Estimated by a model fitted to DFT

Formula, Symmetry, Case, Functional, Remark, Result
monoclinic ZrO2, P21/c, nearest-neighbour pair of Y substituting for Zr and one Mn atom in an interstitial position, ML-HSE06, shallow levels aren't counted, transition level above valence band (+2/+1) 2.13 eV
w-AlN, -, 1NN complex of the B_Al substitutional defect with Se substituting for N, estimated HSE06, shallow levels aren't counted, transition level above valence band (+4/+1) 0.17 eV
α-Al2O3, -, interstitial Cl next to interstitial Cu, surrogate HSE06, shallow levels aren't counted, 0/-2 ionization level above the VBM 7.47 eV
"Hf0.5Zr0.5O2 in hafnia's polar orthorhombic form, with Hf and Zr in alternate (001) planes", -, nearest-neighbour configuration of Ti substituting for Hf and the Te-on-O substitution, ML-predicted HSE06, shallow levels aren't counted, transition level above valence band (+6/+4) 0.92 eV
zinc-blende InP, -, complex of the Ga_P substitutional defect and Cl on the P sublattice at nearest-neighbour separation, ML-predicted HSE06, shallow levels aren't counted, ε(+3/+2) above the valence band maximum 0.02 eV
4H-SiC, -, Be_Si-Zr_Si pair, ML-estimated HSE06, shallow levels aren't counted, ε(-1/-2) above the valence band maximum 1.16 eV
monoclinic HfO2, -, P-on-Hf substitution immediately neighbouring Mo on the Hf sublattice, surrogate HSE06, shallow levels aren't counted, thermodynamic charge transition level (-1/-2) from the valence band 4.73 eV
"crystalline InGaZnO4, with Ga and Zn ordered in rows", -, Cd atom occupying a Zn site paired with a vacant Ga site, surrogate HSE06, shallow levels aren't counted, ε(+1/0) referenced to the valence band edge 0.9 eV
cubic diamond (C), -, Cu interstitial beside interstitial Be, ML-HSE06, shallow levels aren't counted, E(0/-1) − E_VBM 4.9 eV
cubic Y2O3, Ia-3, first-neighbour pair formed by substitutional Mo on the Y site and Nb at a site normally held by Y, estimated HSE06, shallow levels aren't counted, +3/+2 charge-state transition energy above the VBM 3.23 eV
β-Si3N4, P63/m, P_N substitution beside substitutional O on the N sublattice, surrogate HSE06, shallow levels aren't counted, transition level above valence band (+1/-1) 3.72 eV
wurtzite GaN, -, Mg-on-Ga substitution immediately neighbouring Re at a site normally held by Ga, ML-HSE06, shallow levels aren't counted, thermodynamic +1/0 level above the valence band 2.02 eV